Surrogate-model predictions

compound	space group	case	method	remark	result
HfZrO4	Pc, no. 7	lithium–zinc complex (LiHf–ZnHf), alloy with ordered site occupancy	ML-hybrid DFT (HSE06)	shallow levels aren't counted	transition level below conduction band (+1/0) 4.85 eV
monoclinic Ga2O3	-	carbon–tungsten complex (CO–WGa)	ML-estimated hybrid DFT (HSE06)	shallow levels aren't counted	transition level below conduction band (0/-1) 0.46 eV
ZrSiO4	I4_1/amd, no. 141	iron–lanthanum complex (FeSi–LaSi)	ML-estimated hybrid DFT (HSE06)	shallow levels aren't counted	transition level below conduction band (0/-1) 4.85 eV
4H-SiC	-	aluminum–aluminum complex (AlC–AlC)	surrogate hybrid DFT (HSE06)	shallow levels aren't counted	transition level below conduction band (-1/-2) 0.77 eV